All results below come from a machine-learned surrogate that estimates what the named method would give; none is a calculation or measurement. Some random noise has been added.

The ML-predicted r2SCAN interfacial segregation energy for In on a host lattice site sitting between the GdSi2 film and the Si(001) surface (remark: an idealized interface) is -1.7 eV.
In the ML-predicted r2SCAN description of anti-CdI2-type Ta2C(01-11) coated with W(110), with 8.0e14 atoms/cm² of O at the boundary (remark: not checked against measurements), the impurity-modified work of separation is about 2.1 J/m².
Our ML-predicted HSE06 estimate of the defect-defect binding energy for one Fe atom in an interstitial position and W occupying one Ge site in adjacent positions in the germanium lattice (remark: all defects neutral) is 2.2 eV.
Evaluating the interfacial work of separation (both surfaces relaxed, impurity retained by the one that binds it more strongly) for the Al(001)/TiSi2(001) (C49 structure) junction incorporating 0.75 ML of S (remark: this method has passed no lab check, and failed one on pairs that react) with ML-predicted r2SCAN+rVV10 gives about 1.0 J/m2.
The dopant segregation energy obtained with ML-predicted r2SCAN for the Ge_Si substitutional defect at the interface that Si(111) forms with Zn (hcp) (remark: an idealized interface) is about -0.2 eV.
If ML-predicted r2SCAN+rVV10 is used for an interface holding a sheet density of 9.1e14 N atoms per cm² between Sb(0001) and NiSi(011) (MnP structure) (remark: this method has passed no lab check, and failed one on pairs that react), the resulting interfacial work of separation (both surfaces relaxed, impurity retained by the one that binds it more strongly) is 0.9 J/m².
